tetragonal Sr2ScFe3O8 [P4/mmm], 300 K
functional: ML-r²SCAN+U
lattice thermal conductivity κ_pure of isotopically pure material: 4.0 W/m-K

BiBO3 [P2/c]
functional: ML-r2SCAN
average LTC at 300 K excluding isotope scattering, from r2SCAN Boltzmann transport calculations: 1.97 W/m-K

monoclinic CsTlSe2 [C2/c], temperature: 300
functional: ML-r2SCAN
average LTC at 300 K excluding isotope scattering, from r2SCAN Boltzmann transport calculations: 0.36 W/m-K

monoclinic ordered Rb0.25K0.75Cu3Se2 [Pm], temperature: 300
functional: ML-r2SCAN
average LTC at 300 K excluding isotope scattering, from r2SCAN Boltzmann transport calculations: 0.52 W/m-K

rhombohedral Na3SrFe2(PO4)3 [R-3c], 300 K
functional: ML-r²SCAN+U
lattice thermal conductivity κ_pure of isotopically pure material: 1.25 W/m-K

monoclinic Cu2CdSiSe3S [Cm], 300 K
functional: ML-r2SCAN
lattice thermal conductivity κ_pure of isotopically pure material: 3.4 W/m-K

Li2Sn2Te3 [P-3m1]
functional: ML-r²SCAN+rVV10
average LTC at 300 K excluding isotope scattering, from r2SCAN Boltzmann transport calculations: 1.04 W/m-K

tetragonal Sc4BN5 [P4/n], temperature: 300
functional: ML-r2SCAN
average LTC at 300 K excluding isotope scattering, from r2SCAN Boltzmann transport calculations: 11.3 W/m-K

orthorhombic CoFe2S3 [Pmmn]
functional: ML-r²SCAN+rVV10
average LTC at 300 K excluding isotope scattering, from r2SCAN Boltzmann transport calculations: 9.9 W/m-K

K2Ca5ThSn2Te10 [P4/nmm], at 300 K
functional: ML-r²SCAN+rVV10
lattice thermal conductivity κ_pure of isotopically pure material: 1.96 W/m-K

orthorhombic Cd2ZnSe2S [Cmc21]
functional: ML-r²SCAN+rVV10
average LTC at 300 K excluding isotope scattering, from r2SCAN Boltzmann transport calculations: 5.1 W/m-K

Li16Ta8NbV7O32 [P-1], at 300 K
functional: ML-r2SCAN
lattice thermal conductivity κ_pure of isotopically pure material: 6.8 W/m-K